Machine-learning estimates, not calculations

* 3C-SiC, B on C's site next to interstitial F: estimated HSE06 Fermi-level-dependent binding energy at the valence band's top 2.23 eV
* baddeleyite-type HfO2, complex of W on the Hf site and W in place of one Hf atom: ML-predicted HSE06 neutral complex dissociation energy 0.17 eV
* β-Ga2O3, nearest-neighbor pair of phosphorus on the oxygen site and hafnium in place of one gallium atom: ML-HSE06 complex binding energy, Hf_Ga(+1) + P_O(+5) → Hf_Ga–P_O(+6) -1.9 eV
* silicon, complex of aluminum on the silicon site and interstitial beryllium: estimated HSE06 pair binding energy for a Fermi level at the conduction band's bottom 0.19 eV